glassy La₂O₃-HfO₂ (molar ratio 72.4:27.6) by ML-r2SCAN+rVV10 (remark: a learned potential made the glass) => ΔE_form -3.71 eV atom⁻¹
Pm-3m TmIn3(110) on P42/mnm MgTa2O6(100) by ML-r2SCAN+rVV10 with HSE06 band edges (remark: this method failed a lab check; 4f levels left out) => Schottky barrier Φ_n 0.30 eV
MnAl16Sn7O32 (Pm) by ML-r2SCANh => E_f -2.72 eV atom⁻¹
In₂La₂Li₂RaO₉ (P4₂/mnm, no. 136) by ML-r2SCAN => average electron effective mass 1.54 mₑ
ZnCdSe₂ (Pmn2₁, no. 31), point defect Ag_Cd by ML-HSE06 (remark: further charges may be stable) => acceptor ionization energy (0/-1) 0.39 eV
Cr₂Al₂O₇ (P-1, no. 2) by ML-r2SCAN+U => hole effective mass m_h* 3.5 mₑ
AuPa₂N₂ (I4/mmm, no. 139) by ML-r2SCAN => E_f -1.49 eV atom⁻¹
glassy Ca₄₂As₃₁Te₂₇ by ML-r2SCAN+rVV10 (remark: a learned potential made the glass) => ρ 4.11 g/cc